Output of a DFT surrogate (not first-principles results)

| crystal | symmetry | case | theory | remark | result |
|---|---|---|---|---|---|
| Ba2SnIrO6 | R-3m | - | ML-DFT (r2SCAN) | - | shear elastic modulus 55 GPa |
| RbAuThTe3 | Cmcm | at 300 K | ML-r2SCAN+rVV10 | - | lattice thermal conductivity without isotope scattering 0.9 W m⁻¹ K⁻¹ |
| NbHf3S8 | P-6m2 | - | ML-r2SCAN+rVV10 | - | B$_{0}$ 41 GPa |
| Zn$_{2}$In$_{2}$Te$_{5}$ | P$\bar{3}$m1, No. 164 | - | ML-r2SCAN+rVV10 | without LO-TO splitting | ω$_{max}$(Γ) 208 cm-1 |
| Bi$_{2}$In$_{4}$S$_{9}$(101) [P2$_{1}$/m]/GeSb$_{2}$Te$_{4}$(0001) [R$\bar{3}$m] heterojunction | - | - | ML-r2SCAN+rVV10 with HSE06 band edges | - | barrier height for holes going from Bi$_{2}$In$_{4}$S$_{9}$ to GeSb$_{2}$Te$_{4}$ -1.1 eV |
| AlIr$_{2}$O$_{6}$(1 0 0) surface | P4$_{2}$/mnm, No. 136 | - | ML-DFT-LDA | - | surface energy σ 2.2 J m⁻² |
| amorphous SiO$_{2}$–HfO$_{2}$ dielectric stack incorporating a layer of Gd–Tl–O with cation fractions of 75% Gd and 25% Tl | - | - | ML-DFT (r2SCAN) | a learned potential made the glass; this method failed a lab check; the HfO2 is largely crystalline | threshold voltage shift -0.64 V |
| K$_{7}$Ag$_{2}$LiTe | R$\bar{3}$m, No. 166 | - | ML-DFT (r2SCAN) | - | enthalpy of formation -0.3 eV/atom |
| Ta$_{3}$N$_{5}$(110) covered by Cu$_{3}$Au(111) | - | - | ML-r2SCAN+rVV10 | this method failed a lab check | ideal work of separation 1.4 J m⁻² |
| Na$_{2}$(NF$_{6}$)F$_{2}$ | C2/m, No. 12 | - | ML-hybrid DFT (HSE06) | - | estimated band gap 3.4 eV |
| LiInGe$_{3}$Rh$_{4}$S$_{8}$O$_{6}$ | R$\bar{3}$m, No. 166 | - | ML-hybrid DFT (HSE06) | - | estimated band gap 2.2 eV |
| Ag(111) [Fm$\bar{3}$m]/PtS$_{2}$(0001) [P$\bar{3}$m1] Schottky contact | - | - | ML-r2SCAN+rVV10 with HSE06 band edges | this method failed a lab check | n-type Schottky barrier height 0.4 eV |
| La$_{3}$Ga$_{2}$Si$_{4}$ | C2/m, No. 12 | - | ML-DFT (r2SCAN) | - | Drude plasma frequency 3.9 eV |
| Sr$_{2}$InNbO$_{6}$ | C2/m, No. 12 | for T = 300 K | ML-DFT (r2SCAN) | - | lattice thermal conductivity without isotope scattering 3 W m⁻¹ K⁻¹ |
| amorphous Sb21Te38Se41 | - | - | ML-r2SCAN+rVV10 | a learned potential made the glass | energy of formation from the elements 0.0 eV/atom |
| SrMg$_{2}$Bi$_{2}$(10$\bar{1}$1) [P$\bar{3}$m1]/CaMg$_{2}$Sb$_{2}$(10$\bar{1}$1) [P$\bar{3}$m1] heterojunction | - | - | ML-r2SCAN+rVV10 with HSE06 band edges | - | barrier height for holes going from SrMg$_{2}$Bi$_{2}$ to CaMg$_{2}$Sb$_{2}$ 0.5 eV |